Neural-network predictions for known or invented materials

1. amorphous Al0.7Hf0.3O1.2N0.3 on monolayer WSe2: ML-r²SCAN with hybrid band edges (remark: a learned potential made the glass; this method failed a lab check) electron barrier 1.4 eV
2. Pb5Bi2Se2S6 in P-3m1, (10-12) surface: ML-r2SCAN meta-GGA surface energy 0.3 J/m2
3. Mg3P16Te3 in Pmn2_1: ML-r²SCAN+rVV10 mean lattice thermal conductivity with one isotope of each element at 300 K by the Boltzmann equation in r2SCAN 3.1 W/(m K)
4. TiSeO4 in Cc: ML-r2SCAN meta-GGA mean electron effective mass 2.3 m_e
5. Ba3Al3NbSi2O14 in P321: ML-r2SCAN meta-GGA electronic permittivity 3.2
6. Sm3Ni2B2N3 in I4/mmm, (001) surface: ML-r2SCAN meta-GGA work function 2.0 eV
7. Ti2AlN on CdSe(0001): ML-r²SCAN with HSE06 band edges (remark: this method failed a lab check) electron barrier -0.5 eV
8. Mn6SiAs4P3S3 in Cmm2, S_{i} diffusion, path: the easiest: ML-r²SCAN+rVV10 on a learned potential's paths migration barrier 0.7 eV